Neural-network predictions for known or invented materials:

According to ML-DFT-r2SCAN, Pt6AuZn [P4/mmm] has a room-temperature resistivity of 15 μΩ cm.
At the ML-DFT-r2SCAN level, a neutral O vacancy in TmCuAsO [P4/nmm] (O-rich) shows an E_f of 5.9 eV.
At the ML-DFT-r2SCAN level, non-crystalline Al2O3-P2O5-GeO2 (22 mol% P2O5 and 16.5 mol% GeO2, balance Al2O3) (remark: a learned potential made the glass) shows a static relative permittivity of 6.8.
At the ML-DFT-HSE06 level, non-crystalline Sb56Te44 (remark: a learned potential made the glass) shows an estimated bandgap without tail states of 1.1 eV.
According to ML-DFT-r2SCAN, Ta7B8S8 [P3m1] has a shear elastic modulus of 40 GPa.
At the ML-HSE06 with spin–orbit coupling level, the junction between Al0.0625Ga0.9375As0.5P0.5 and Al0.1875Ga0.8125As0.75P0.25 (substrate: GaAs(001)) (remark: this method failed a lab check) shows a ΔE_c (Al0.1875Ga0.8125As0.75P0.25 relative to Al0.0625Ga0.9375As0.5P0.5) of 0.0 eV.
At the ML-DFT-PBEsol level, the LaGa2Sb (100) surface [P4/mmm] shows an E_surf of 0.7 J/m2.
At the ML model of the study of a defect (r2SCAN+rVV10, against HSE06's band edges) level, substitutional magnesium on the gallium site in Ag3InGa2Se6 [I-4] (remark: further charges may be stable) shows a defect formation energy (DFE) with E_F at the center of the band gap, under defect-favoring growth conditions of 0.4 eV.